| Formula | Space group | Functional | Coefficient of direct absorption for 589 nm light [per μm] |
|---|---|---|---|
| Tl₃SiV₂F₉ | P3̄m1 | ML-r2SCAN+U shifted to the HSE06 gap | 0.0 |
| C12H16Hf5Cl2N28O2 | P-1 | ML-r2SCAN+rVV10 shifted to the HSE06 gap | 0.0 |